crystal  symmetry  functional  Debye temperature [K]
intermetallic AlTiCu6  P4/mmm, no. 123  ML-r²SCAN  398